Surrogate-model predictions

Calculations on the first-neighbour pair formed by Sr occupying one Mg site and the Lu-on-Mg substitution in rock-salt MgO with ML-estimated HSE06 (remark: shallow levels aren't counted) yield a 0/-1 level, VBM-referenced of 6.37 eV.
Calculations on a complex of a Ge_Sn substitution and magnesium in place of one tin atom in rutile SnO2 (space group P42/mnm) with ML-predicted HSE06 (remark: shallow levels aren't counted) yield a transition level above valence band (-1/-2) of 1.47 eV.
Calculations on the 1NN complex of the Ga-on-Mo substitution with F occupying one S site in 2H-MoS2 (space group P63/mmc) with ML-predicted HSE06 (remark: shallow levels aren't counted) yield a transition level for -1/-2 relative to the VBM of 0.5 eV.
Calculations on the Zn_Ga-C_i complex in hexagonal GaN with ML-HSE06 (remark: shallow levels aren't counted) yield a +1/0 level, VBM-referenced of 1.84 eV.
With ML-HSE06, we obtain for Be on La's site next to Li on Al's site in rhombohedral LaAlO3 (remark: shallow levels aren't counted) a ε(0/-1) − E_V of 0.89 eV.
Calculations on an O atom at an interstitial site beside Na in place of one Hf atom in Hf0.5Zr0.5O2 in hafnia's polar orthorhombic form, with Hf and Zr in alternate (001) planes with surrogate HSE06 (remark: shallow levels aren't counted) yield a (-3/-5) level measured from the valence band maximum of 2.75 eV.
Calculations on a complex of C substituting for O and the Mg_La substitutional defect at nearest-neighbour separation in hexagonal La2O3 (space group P-3m1) with ML-predicted HSE06 (remark: shallow levels aren't counted) yield a transition level above valence band (+1/-1) of 3.4 eV.
With ML-HSE06, we obtain for F on O's site next to interstitial Mn in cubic Y2O3 (space group Ia-3) (remark: shallow levels aren't counted) a ε(+3/+2) referenced to the valence band edge of 2.33 eV.
With ML-predicted HSE06, we obtain for the Si monovacancy adjacent to one P atom in place of a host Si atom in 4H-SiC (space group P63mc) (remark: shallow levels aren't counted) a thermodynamic charge transition level (0/-1) from the valence band of 1.85 eV.
Calculations on the Mn_Al-H_i complex in w-AlN with ML-predicted HSE06 (remark: shallow levels aren't counted) yield a transition level above valence band (0/-2) of 4.08 eV.
Calculations on the Mg_Si-Y_Si pair in alpha-quartz SiO2 (space group P3221) with estimated HSE06 (remark: shallow levels aren't counted) yield an energy of the -2/-3 transition above the valence band top of 4.96 eV.
With ML-predicted HSE06, we obtain for a single Be atom replacing Si next to one Cu atom in place of a host Si atom in c-Si (remark: shallow levels aren't counted) a thermodynamic 0/-1 level above the valence band of 0.19 eV.
With ML-predicted HSE06, we obtain for the Cl_N-Si_B complex in cubic BN (remark: shallow levels aren't counted) a thermodynamic +1/0 level above the valence band of 5.49 eV.
Calculations on a nearest-neighbor pair of substitutional tin on the hafnium sublattice and potassium substituting for hafnium in baddeleyite-type HfO2 with estimated HSE06 (remark: shallow levels aren't counted) yield a transition level above valence band (-3/-5) of 5.16 eV.
Calculations on interstitial H next to interstitial Mn in β-Si3N4 with ML-HSE06 (remark: shallow levels aren't counted) yield a E(+2/+1) − E_VBM of 1.71 eV.
With estimated HSE06, we obtain for the 1NN complex of Ga at a site normally held by W with a single C atom replacing Se in 2H-WSe2 (remark: shallow levels aren't counted) a thermodynamic charge transition level (0/-1) from the valence band of 0.35 eV.
Calculations on the nearest-neighbour configuration of a single Sb atom replacing Zr and As on the Zr sublattice in monoclinic ZrO2 (space group P21/c) with ML-predicted HSE06 (remark: shallow levels aren't counted) yield a ε(+2/0) above the valence band maximum of 3.02 eV.
With ML-HSE06, we obtain for the S_O-Sr_Zn pair in zincite (ZnO) (remark: shallow levels aren't counted) a transition level for +2/0 relative to the VBM of 0.39 eV.
Calculations on Mn at a Ge site next to Ti replacing a Ge atom in rutile GeO2 with ML-estimated HSE06 (remark: shallow levels aren't counted) yield a +2/+1 level relative to the VBM of 0.34 eV.
Calculations on Mn at a Hf site paired with Y replacing a Hf atom in hafnon (HfSiO4) with estimated HSE06 (remark: shallow levels aren't counted) yield a location of ε(-2/-3) above the valence band edge of 4.24 eV.
With estimated HSE06, we obtain for substitutional oxygen on the arsenic sublattice next to an extra, interstitial iron atom in zinc-blende GaAs (space group F-43m) (remark: shallow levels aren't counted) a ε(0/-1) − E_V of 1.04 eV.
Calculations on C on O's site next to Mo on Ga's site in beta-Ga2O3 (space group C2/m) with ML-HSE06 (remark: shallow levels aren't counted) yield a +7/+6 level relative to the VBM of 0.72 eV.
With surrogate HSE06, we obtain for the Be_Sr-Sb_Ti pair in antiferrodistortive SrTiO3 (remark: shallow levels aren't counted) a transition level above valence band (+2/+1) of 0.44 eV.